Calculated results with some random noise added

Compound	Symmetry	Case	Functional	Remark	Binding energy of the complex (Mg_{Hf}^• + Sc_{Hf}^• ⇌ (Mg_{Hf}-Sc_{Hf})^••, isolated defects minus complex) [eV]
monoclinic hafnia	P21/c	Mg–Sc defect pair (MgHf–ScHf)	approximate HSE06 hybrid DFT	the host may rearrange around Mg_Hf–Sc_Hf(+2); the host may rearrange around Mg_Hf(+1); the host may rearrange around Sc_Hf(+1)	0.76